ML-r²SCAN gives Na$_{2}$Ti$_{2}$O$_{5}$ in Ima2 an incompressibility of 112 GPa.
an ML model of the study of adsorption in HSE06 (starting from r²SCAN's structures) predicts that the Co2DyBC (1 1 2) surface in Cmcm has a ΔE_O* (HSE06) of -1.44 eV.
ML-r²SCAN+rVV10 gives NiAl(110) on ZrSiO4(101) (zircon structure) (remark: this method failed a lab check) a W$_{sep}$ of 1.28 J/m².
ML-r²SCAN with HSE06's shift gives a-Al$_{0.56}$Ti$_{0.2}$La$_{0.19}$Hf$_{0.05}$O$_{1.63}$ (remark: a learned potential made the glass; this method failed a lab check) a predicted Tauc gap energy E$_{T}$ of 4.57 eV.
ML-r²SCAN predicts that BaRu2Ge2 in I4/mmm has a shear elastic modulus of 44.6 GPa.
ML-HSE06 with spin–orbit coupling predicts that the interface of Ge$_{1-x}$Sn$_{x}$ (x = 0.0625) with ZnSe on Si$_{0.4375}$Ge$_{0.5625}$(001) (remark: this method failed a lab check) has a valence-band offset (Ge$_{0.9375}$Sn$_{0.0625}$ minus ZnSe) of 1.65 eV.
ML-r²SCAN gives TaMn$_{2}$P$_{2}$Rh in Pnma a bare plasma frequency ω$_{pl}$ of 1.79 eV.
ML-r²SCAN+rVV10 with HSE06 band edges predicts that Rh(001)/Ca-terminated CaZrO$_{3}$(010) has an n-type Schottky barrier of 2.33 eV.
ML-r²SCAN predicts that the (110) surface of KC2PCo4N4H6 in Fdd2 has a valence band maximum below the vacuum level of 3.46 eV.
ML-r²SCAN gives Sc$_{2}$S$_{5}$ (0 0 1) in C2 a surface energy of 0.10 J/m².
ML-r²SCAN+rVV10 gives an Y$_{2}$SiO$_{5}$(20$\bar{1}$) [C2/c]/In$_{2}$O$_{3}$(110) [Ia$\bar{3}$] stack (remark: this method failed a lab check) a W$_{sep}$ of 1.68 J/m².
ML-r²SCAN+U gives Ca2MnScO6 in I4/mmm a shear elastic modulus of 78 GPa.
ML-r²SCAN gives Hf$_{2}$Zr$_{3}$MnGe$_{2}$N in P4mm an incompressibility of 142 GPa.
ML-HSE gives PbBeSiO$_{4}$ in Cm a predicted VBM–CBM gap of 4.95 eV.
ML-HSE gives Tl$_{2}$FeCl$_{3}$F in Immm a predicted VBM–CBM gap of 3.04 eV.
ML-r²SCAN+rVV10 with HSE06 band edges gives MgF$_{2}$(100) [P4$_{2}$/mnm] contacted by Co(10$\bar{1}$1) [P6$_{3}$/mmc] (remark: this method failed a lab check) an n-type Schottky barrier of 2.99 eV.